compound	symmetry	functional	remark	estimated band-gap energy [eV]
Rb₃V₂Ge₂Sb₂Ru₆	R-3m	ML-GW (G0W0 from r2SCAN)	-	0.13
Al₃LaTe₆	P2/c	ML-HSE06	-	1.86
La₃DyO₆	R-3	ML-HSE06	4f levels left out	5.43
Ag₅CrAlSbS₇	P1	ML-HSE06	-	1.40
Na2YCsCl6	R3	ML-HSE06	-	6.72
Nd₁₈K₂Te₂₁	C2/m	ML-HSE06	4f levels left out	0.00
H₂PtC₆F₈	C2	ML-HSE06	-	3.74
Fr2NaInCl6	Fm-3m	ML-HSE06	-	4.58
Pd₂NaLi₃F₉	P-3m1	ML-HSE06	-	0.00
Sc₅NaS₈	C2/m	ML-G0W0 with spin-orbit coupling	-	2.81
PdZrLiGe	F-43m	ML-HSE06	-	0.00
CdBa₁₅O₄F₂₄	Cm	ML-PBE0	-	5.29
In₂LiCsSe₂Cl₄	P1	ML-HSE06	-	3.44
Mg2Ni3O8	C2/m	ML-HSE06	-	2.56
NaCa₂Al₄Hf₄O₂₀H₈Cl	P4/nmm	ML-HSE06	-	5.80
V₃Mg₂Li₃O₁₀	P-1	ML-HSE06	-	2.77
BiMgKF₆	P-6	ML-HSE06	-	6.62
Sr2FeMoO8	P-1	ML-HSE06	-	3.04
GaLaBa₂Se₅	P-1	ML-GW (G0W0 from r2SCAN)	-	3.14
Al₂CuWSi₂	F222	ML-HSE06	-	0.00
InLaSb₂	P4/mmm	ML-HSE06	-	0.00
Ba2Cu4F9	C2/c	ML-HSE06	-	0.00
Al₆In₁₇ScO₃₆	P1	ML-HSE06	-	3.48
NiB₂F₈	C2/c	ML-HSE06	-	6.55
GaZnMgSbN₄	Pc	ML-HSE06	-	2.47
Ta₄LiK₃O₁₂	P4mm	ML-HSE06	-	3.50
C16H18Se2	P-1	ML-DD-r2SCANH with spin-orbit coupling	-	4.76
Sc2Mo3O12	P-421m	ML-HSE06	-	4.81
Na2O3	Cmc21	ML-DD-r2SCANH	-	5.62
AgMg2GaSe4	Cm	ML-evGW0	-	1.60
ordered CaSe₀.₅S₀.₅	P4/mmm	an ML model of an optimally tuned hybrid with spin-orbit coupling	-	3.93
LaYS2	R3m	ML-HSE06	-	0.00